Task: estimate the ML-r2SCAN+rVV10 result for TlThSe2Cl (P21/m).
Answer: estimated minimum direct energy gap 2.5 eV

Q: What does ML-r2SCAN+U give for calcium copper oxide (CaCu₂O₄) (P2₁/m, no. 11)?
A: The estimated minimum direct energy gap is 1.0 eV.